Machine-learning estimates, not calculations

- rhombohedral Bi(0001) grown on antiperovskite Ti3AlN(110): ML-r2SCAN+rVV10 work per unit area to separate the interface into two free surfaces 2.6 J/m2
- cubic TmMg(100) grown on α-CdP2(100): ML-r2SCAN+rVV10 (remark: this method failed a lab check: work of separation) work per unit area to separate the interface into two free surfaces 2.3 J/m2